Neural-network predictions for possibly hypothetical materials.

compound & space group & functional & remark & predicted band gap [eV] \\
\hline
Al$_2$SiO$_4$F$_2$ & Pnma & ML-HSE06 & - & 8.17 \\
AgBiI & Pnna & ML-HSE06+D3 & - & 1.32 \\
Ti17CrO3 & R3m & ML-HSE06 & - & 0.00 \\
SrGe$_2$F$_6$ & C2/c & ML-HSE06 & - & 5.51 \\
W$_2$Ir$_3$O$_2$N$_8$H$_5$ & P1 & ML-HSE06 & - & 1.27 \\
Rh$_2$MgGa & P$\bar{6}$m2 & ML-HSE06 & - & 0.00 \\
Zr$_8$Ni$_3$Ag & P4/mmm & ML-HSE06 & - & 0.00 \\
HfAs$_3$NO$_7$ & I$\bar{4}$m2 & ML-HSE06 & - & 4.45 \\
Na$_2$RuNbO$_6$ & Imma & ML-HSE06 & - & 1.77 \\
Ca$_2$Ag$_3$Ge$_2$ & C2/m & ML-HSE06 & - & 0.00 \\
LiMoAsS & R3m & ML-HSE06 & - & 1.22 \\
C$_7$H$_{15}$BrN$_2$O & P2$_1$ & ML-HSE06 & - & 6.16 \\
Ca$_4$U$_2$Ni$_3$Sn$_2$O$_{17}$ & P2$_1$/c & ML-HSE06 & - & 3.05 \\
Ba$_2$Al$_3$InO$_8$ & P2/c & ML-GW (G0W0 from r2SCAN) & - & 6.03 \\
TlZnBi5O10 & P21/c & ML-HSE06 & - & 2.91 \\
MgMn$_2$S$_4$ & I4$_1$/amd & ML-HSE06 & - & 0.54 \\
La$_3$GaSb & C2/m & ML-HSE06 & - & 0.00 \\
Tl$_2$Np$_2$PaTe$_4$ & C2/m & ML-HSE06 & - & 0.09 \\
Li$_2$Sr$_3$PuS$_6$ & C2/m & ML-HSE06 & - & 1.87 \\
BiOTeS2 & P4/nmm & ML-HSE06 & - & 0.00 \\
Sc$_{11}$Mg$_9$Ni$_4$ & Cmmm & ML-HSE06 & - & 0.00 \\
YFeSb$_6$O$_{18}$ & Ibam & ML-HSE06 & - & 3.07 \\
La$_2$CoCr$_6$Rh$_7$O$_{24}$ & R$\bar{3}$ & ML-HSE06 & - & 2.84 \\
YGa$_3$(NdO$_3$)$_4$ & P2$_1$/m & ML-HSE06 & 4f levels left out & 5.68 \\
Cs$_3$AsCl$_6$ & P2$_1$/c & ML-HSE06 & - & 4.45 \\
BaAgZnO$_3$ & P2$_1$/c & ML-HSE06 & - & 1.68 \\
Gd$_2$MgVO$_6$ & P2$_1$/c & ML-HSE06 & - & 2.75 \\
Fr3RbSe2 & P-4m2 & ML-HSE06 & - & 2.12 \\
Y$_{12}$Si$_{24}$N$_{43}$ & Cmm2 & ML-HSE06 & - & 0.22 \\
Cs2NaYMgS4 & P-1 & ML-HSE06 & - & 3.76 \\
Ca$_2$TiSiN$_4$ & P4$_2$/mbc & ML-HSE06 & - & 2.33 \\
Cs3Rb2AtO6 & C2/m & ML-HSE06 & - & 2.57 \\